Values estimated by a neural network for known or invented materials.

## crystalline IrMo/amorphous ZrO2 interface
ML-r2SCAN results
remark: a learned potential made the glass
W_sep (unrelaxed): 2.99 J/m2

## hafnium tungstate (HfW2O8) in P213, Nb_W center, optimal growth conditions for forming the defect
ML-r2SCAN with HSE06 band edges results
remark: further charges may be stable
defect formation energy with EF halfway between the VBM and CBM: 1.21 eV

## SrVF7 (strontium vanadium fluoride) in P21/m
ML-r2SCAN0 results
high-frequency dielectric constant: 2.47

## Ti2CCl2/monolayer HfSe2
ML-r2SCAN+rVV10 with HSE06 band edges results
remark: this method failed a lab check
ΦBn: 0.25 eV

## glassy Si–Sr–Al–O (19.1 at.% Si, 17.9 at.% Sr, 2.8 at.% Al and 60.2 at.% O)
ML-HSE06 results
remark: a learned potential made the glass
estimated Eg including tail states: 5.31 eV

## Heusler Co2MnGe, neutral V_Co center, Co-rich conditions
ML-r2SCAN results
formation energy: 0.96 eV

## YCo2Si2 (yttrium cobalt silicide) in I4/mmm
ML-r2SCAN results
remark: without LO-TO splitting
highest phonon wavenumber at q = 0 (without LO–TO splitting): 428 1/cm

## Sb2SeS2 in Pnma, (101) surface, from the bulk band edges
ML-r2SCAN+rVV10 results
ionisation energy: 5.63 eV

## Cu9SnIr4Pd9Ru in P2/m, (001) surface
ML-RPBE results
RPBE-calculated sulfur adsorption energy ΔE_S*: -0.85 eV

## Zn2Te3O8 in C2/c
ML-HSE06 results
high-frequency dielectric constant: 3.87

## HCrP2O7 in P-1
ML-HSE06 results
high-frequency dielectric constant: 2.89

## Al(110)/monolayer ZrS3
ML-r2SCAN+rVV10 results
Wad (unrelaxed): 1.38 J/m2